1. tetragonal Zn2TaN3 [I4/m, tetragonal]: ML-r2SCAN total (electronic + ionic) dielectric constant 11.9